# Predictions of a model fitted to DFT for known or invented materials (not first-principles results)

Calculations on the Pa-3 MgSe2 (110)/P-3m1 La2O3 (0001) interface, coincidence cell 2 with ML-r2SCAN+rVV10 (remark: this method failed a lab check) yield an interface separation energy of 0.8 J/m2.

With ML-r2SCAN+rVV10, we obtain for the Fm-3m HfN (100)/R-3m NaLuS2 (10-14) interface (remark: this method failed a lab check) an interface separation energy of 1.0 J/m2.

Calculations on the C2/c PrNbO4 (110)/P63mc BeO (10-10) interface with ML-r2SCAN+rVV10 (remark: this method failed a lab check) yield an interface separation energy of 1.1 J/m2.

Calculations on the P21/c Ag2SiS3 (001)/P42/mmc PtS (100) interface with ML-r2SCAN+rVV10 (remark: this method failed a lab check) yield an interface separation energy of 1.1 J/m2.

With ML-r2SCAN+rVV10, we obtain for the Pm-3m PrHg (110)/Pnma CaZrO3 (001) interface (remark: this method failed a lab check) an interface separation energy of 1.6 J/m2.

Calculations on Cmcm Pd3S(001) on Fm-3m HgF2(111) with ML-r2SCAN+rVV10 (remark: this method failed a lab check) yield an interface separation energy of 1.3 J/m2.

Calculations on the F-43m InP (111)B/P63/mmc WSe2 (0001) interface with ML-r2SCAN+rVV10 (remark: this method failed a lab check) yield an interface separation energy of 0.3 J/m2.

With ML-r2SCAN+rVV10, we obtain for the F-43m InP (110)/I41/a HfGeO4 (001) interface (remark: this method failed a lab check) an interface separation energy of 0.5 J/m2.

With ML-r2SCAN+rVV10, we obtain for the Pna21 CdP2 (100)/Pnma LaCrO3 (100) interface (remark: this method failed a lab check) an interface separation energy of 1.0 J/m2.

With ML-r2SCAN+rVV10, we obtain for the P42/mnm ZnF2 (100)/I4/mmm KrF2 (112) interface (remark: this method failed a lab check) an interface separation energy of 0.6 J/m2.

With ML-r2SCAN+rVV10, we obtain for the P-4m2 InGaP2 (100) [zincblende (110)]/R-3m RbSmSe2 (11-20) interface (remark: this method failed a lab check) an interface separation energy of 0.6 J/m2.

With ML-r2SCAN+rVV10, we obtain for the Pm-3m FeCo (110)/Imma SiB3 (010) interface (remark: this method failed a lab check) an interface separation energy of 3.4 J/m2.

With ML-r2SCAN+rVV10, we obtain for the F-43m SiGe (110)/Pnma MoGe2 (001) interface (remark: this method failed a lab check) an interface separation energy of 2.7 J/m2.

With ML-r2SCAN+rVV10, we obtain for I4/mcm TiSb2(110) on I4/mmm Ba2PbO4(001) (remark: this method failed a lab check) an interface separation energy of 1.8 J/m2.

Calculations on the Imma NiFe2O4 (100) [spinel (110)]/Fm-3m Rb2TeCl6 (111) interface, coincidence cell 2 with ML-r2SCAN+rVV10 (remark: this method failed a lab check) yield an interface separation energy of 0.5 J/m2.

Calculations on the R-3m LiPb (11-20)/Fm-3m MnO (100) interface with ML-r2SCAN+rVV10 (remark: this method failed a lab check) yield an interface separation energy of 0.8 J/m2.

With ML-r2SCAN+rVV10, we obtain for the Fm-3m LaTe (100)/P63/mmc RhTe (10-11) interface (remark: this method failed a lab check) an interface separation energy of 1.7 J/m2.

Calculations on the Fm-3m Rb2PtCl6 (110)/P-6m2 WC (11-20) interface with ML-r2SCAN+rVV10 (remark: this method failed a lab check) yield an interface separation energy of 1.3 J/m2.

With ML-r2SCAN+rVV10, we obtain for the P42/mnm TiO2 (100)/Cm AlGa3N4 (010) [wurtzite (11-20)] interface (remark: this method failed a lab check) an interface separation energy of 1.4 J/m2.

With ML-r2SCAN+rVV10, we obtain for the R-3 CaPdF6 (01-12)/P2/c ZnWO4 (010) interface (remark: this method failed a lab check) an interface separation energy of 0.5 J/m2.

Calculations on the Pm-3m SrTl (110)/R-3m KSmS2 (10-14) interface with ML-r2SCAN+rVV10 (remark: this method failed a lab check) yield an interface separation energy of 0.7 J/m2.

With ML-r2SCAN+rVV10, we obtain for the Pm-3m TbMg (100)/C2/c YNbO4 (22-1) interface (remark: this method failed a lab check) an interface separation energy of 2.0 J/m2.

Calculations on the Pm-3m CuAu3 (100)/P21/c TaON (100) interface with ML-r2SCAN+rVV10 (remark: this method failed a lab check) yield an interface separation energy of 1.3 J/m2.

Calculations on Pm-3m YAg(110) on Fm-3m KF(100) with ML-r2SCAN+rVV10 (remark: this method failed a lab check) yield an interface separation energy of 0.6 J/m2.

Calculations on the Pm-3m HfIr3 (110)/Fm-3m CsF (100) interface with ML-r2SCAN+rVV10 (remark: this method failed a lab check) yield an interface separation energy of 1.0 J/m2.

With ML-r2SCAN+rVV10, we obtain for P-3m1 La2O2Se(0001) on P21/c La2SiO5(100) (remark: this method failed a lab check) an interface separation energy of 1.1 J/m2.

Calculations on P2/c ScNbO4(010) on P-421m BaSe3(100) with ML-r2SCAN+rVV10 (remark: this method failed a lab check) yield an interface separation energy of 0.5 J/m2.

With ML-r2SCAN+rVV10, we obtain for the P213 RhSi (100)/Pbca HfO2 (001) interface, coincidence cell 2 (remark: this method failed a lab check) an interface separation energy of 1.3 J/m2.

With ML-r2SCAN+rVV10, we obtain for the I4/mcm Hf2Ge (112)/R-3m Sr2NI (0001) interface (remark: this method failed a lab check) an interface separation energy of 0.6 J/m2.

Calculations on the P6/mmm ZrB2 (10-11)/Pnma YScO3 (100) interface with ML-r2SCAN+rVV10 (remark: this method failed a lab check) yield an interface separation energy of 1.9 J/m2.

Calculations on Fm-3m Pt(110) on Fm-3m CaO(100) with ML-r2SCAN+rVV10 (remark: this method failed a lab check) yield an interface separation energy of 1.5 J/m2.

Calculations on the Pm-3m NdB6 (111)/Im-3m Li (110) interface with ML-r2SCAN+rVV10 (remark: this method failed a lab check) yield an interface separation energy of 1.5 J/m2.